Surrogate-model predictions for known or invented materials:

## Ca3NCl3 (space group C2/m)
ML-r2SCAN+rVV10 results
formation energy from the elements: -2.31 eV/atom

## KVSi2O6 (space group Pnma)
ML-r2SCAN+U results
estimated band gap Eg: 1.74 eV

## ErAu2 on 3C-SiC(001)
ML-r2SCAN with HSE06 band edges results
remark: this method failed a lab check; 4f levels left out
n-SBH: 0.48 eV

## HfRhPtGa (space group I-4m2)
ML-DFT-r2SCAN results
modulus of rigidity: 65 GPa